These calculated values have been blurred a little, so none is exact.

In the case of the Cu Σ3(111) GB with interstitial O at site 2, the ΔE_seg per defect from approximate LDA (VASP, on a learned potential's structure) is about -0.7 eV.
Method: approximate HSE06; property: metastable (8+/7+) thermodynamic transition level below the conduction band edge; structure: a defect pair of a C substitutional on O and a S substitutional on O (C_O–S_O) in baddeleyite-type hafnium dioxide (remark: the host may rearrange around C_O–S_O(+8); C_O–S_O(+8) may not be converged; a level of C_O–S_O may be missing); value: 4.18 eV.
For a defect pair of a C substitutional on O and a Ga substitutional on Zr (C_O–Ga_Zr) in monoclinic zirconium oxide, the approximate r2SCAN metastable (4+/3+) thermodynamic transition level above the valence band edge is about 0.82 eV.
As for B for Si in plane 4 (site 1, with 4 Si as neighbours) at a contact of amorphous Ti0.50Si0.50 on Si, sample 1, the electron Schottky barrier shift Δφ_Bn with approximate r2SCAN (Ansatz, unrelaxed) comes out at about 0.73 eV.
[approximate r2SCAN] The ΔE_seg (bulk Si → interface) for In replacing Ge or Si at the interface between Ge and the Si(001) substrate (0.84×10¹⁴ cm⁻²) is about -0.4 eV.
We report the approximate HSE06 (4+/3+) thermodynamic transition level above the valence band edge for a defect pair of a N substitutional on O and an Y substitutional on Hf (N_O–Y_Hf) in baddeleyite-type hafnium dioxide as about 0.7 eV.
In approximate r2SCAN, the energy of vacancy formation associated with diffusion of the Cu_Au-V_Au complex in fcc gold is about 0.30 eV.
Within the approximate r2SCAN approximation, the metastable (2+/+) thermodynamic transition level above the valence band edge for a defect pair of a S substitutional on O and a Sc substitutional on Hf (S_O–Sc_Hf) in monoclinic hafnium dioxide (remark: a level of S_O–Sc_Hf may be missing) takes the value about 0.75 eV.
The Φ_Bp that approximate r2SCAN with HSE06 band edges assigns to a Rh2P contact on ZnS(110) (remark: this method failed its lab check) is about 1.45 eV.
At the approximate PBE0 level, the binding energy E_b for (As_Si–H_i)^{2+} formed from As_Si^{+} + H_i^{+} (positive means attraction) for a defect pair of an As substitutional on Si and an interstitial H atom (As_Si–H_i) in alpha-quartz silicon dioxide (P3221) (remark: As_Si–H_i(+2) is lower with its parts further apart) is -0.8 eV.
As for a defect pair of a Ge substitutional on Al and an Y substitutional on Al (Ge_Al–Y_Al) in wurtzite aluminum nitride, the binding energy E_b for E_F at the VBM (positive means attraction) with approximate HSE06 comes out at about 0.32 eV.
Approximate r2SCAN puts the upper limit of the migration energy within the (0 1 0) plane for Na hopping between interstitial positions in polar orthorhombic hafnium dioxide (1+ charge state) (remark: 2 of the search's elastic bands or relaxations gave no result, which could hide a lower path) at about 2.10 eV.
The short answer is that the approximate r2SCAN+rVV10 with HSE06 band edges ΔE_v (InAs relative to CaB2O4) for F-43m InAs(110) grown on Pbcn CaB2O4(001) is about 3.0 eV.
